Estimates, from a fitted model

Table. ML-estimated bulk modulus [GPa].
MnFeCu2 (Fm-3m, no. 225), 111
TmRhSi3 (I4mm), 131
BI, 17.9
ordered Si0.5Sn0.5Hf, 134
Ca2Sm2Ti2Ga4S15, 52
SeF6, 6.9
Mn2Se3, 42.8
CaNi2(VO4)2, 96
Eu2S3, 81
NiV3, 201
TaH2, 185
Fe4In2O9, 188
CeTiO4, 190
Nb2Ge0.73As0.27C, 204
PrPt1.6Zn0.4, 119
H4MgRb2, 17.8
AuRu, 218
PbBi0.95Sb0.05O2Br, 49.5
EuFe2Sb2, 36.6
Er2ZrSi6Sn4N14, 128
ZnSn2O4, 87
Rb5Pt4F21, 25.0
PdCaO2, 119
Mn0.48Ni0.52O, 165